Formula & Functional & Remark & Electron barrier from the first layer into the second [eV] \\
\hline
β-Ga2O3/β-In0.5Ga1.5O3 on β-Al0.5Ga1.5O3(001) & an ML model of a dielectric-dependent hybrid with spin–orbit coupling & this method failed a lab check & -0.4 \\
KNbO3/KTa0.5Sb0.5O3 on K0.5Na0.5NbO3(001) & an ML model of a dielectric-dependent hybrid with spin–orbit coupling & this method failed a lab check & 1.8 \\